# Surrogate-model predictions (not calculations)

At the ML-r2SCAN+rVV10 level, non-crystalline InWSnGaOx (In:W:Sn:Ga = 39:28:25:8) (remark: a learned potential made the glass) shows a density of 6.63 g cm⁻³.
At the ML-r2SCAN+rVV10 level, amorphous Al40Hf36C24 oxynitride with 50% N (remark: a learned potential made the glass) shows a density of 6.32 g cm⁻³.
At the ML-r2SCAN+rVV10 level, non-crystalline Si-Mg-O-N (cation ratio Si:Mg = 73:27, N/(N+O) = 0.63) (remark: a learned potential made the glass) shows a density of 2.90 g cm⁻³.
At the ML-r2SCAN+rVV10 level, amorphous Al54Ba27Si19 oxide (remark: a learned potential made the glass) shows a density of 3.65 g cm⁻³.